A fitted model's guesses for real and hypothetical materials:

We ran ML-HSE06 on ordered Ta₀.₅Nb₀.₅V₂O₄(111) surface (P1, #1) (from the bulk band edges) and found that its ionization energy is 3.73 eV.
We ran ML-r²SCAN on RhYO₃(110) surface (C2/c, #15) (from the bulk band edges) and found that its ionization energy is 4.36 eV.
We ran ML-r²SCAN+U on the (10-1) surface of Na5Mn2AlF12 (P21/c) (from the bulk band edges) and found that its ionization energy is 5.08 eV.
We ran ML-HSE06 on AgNaSiS₃(101) surface (Cc, #9) (from the bulk band edges) and found that its ionization energy is 6.06 eV.
We ran ML-HSE06 on Nd₃AsTe₃(310) surface (I4₁32, #214) (from the bulk band edges) (remark: 4f levels left out) and found that its ionization energy is 4.91 eV.
We ran ML-HSE06 on WTiO₄(111) surface (Cmmm, #65) (from the bulk band edges) and found that its ionization energy is 4.81 eV.
We ran ML-HSE06 on HgLi₂GeTe₂S₂(100) surface (C2, #5) (from the bulk band edges) and found that its ionization energy is 5.54 eV.
When FeCuF₅(112̄) surface (C2/c, #15) (from the bulk band edges) is calculated with ML-r²SCAN+U, the ionization energy is 8.67 eV.
When C₁₂H₁₈N₂Zn(100) surface (P1̄, #2) (from the bulk band edges) is calculated with ML-HSE06, the ionization energy is 5.40 eV.
We ran ML-HSE06 on In₂Y₃RbSe₆(001) surface (P1̄, #2) (from the bulk band edges) and found that its ionization energy is 3.80 eV.
We ran ML-HSE06 on the (110) surface of CaS (Fm-3m) (from the bulk band edges) and found that its ionization energy is 5.44 eV.
We ran ML-r²SCAN on NaP₅(111) surface (Pnma, #62) (from the bulk band edges) and found that its ionization energy is 4.80 eV.
We ran ML-r²SCAN on the (101) surface of NaNdO2 (I41/amd) (from the bulk band edges) (remark: 4f levels left out) and found that its ionization energy is 4.79 eV.
We ran ML-HSE06 on the (100) surface of Sr6Fe3Si2Ge4O21 (P-421m) (from the bulk band edges) and found that its ionization energy is 5.30 eV.
We ran ML-r²SCAN on Na₉Mg₂Ge₇Rh₇O₃₁(111) surface (Pmmn, #59) (from the bulk band edges) and found that its ionization energy is 4.74 eV.
We ran ML-HSE06 on Ga₃YS₆(0001) surface (R3̄, #148) (from the bulk band edges) and found that its ionization energy is 7.02 eV.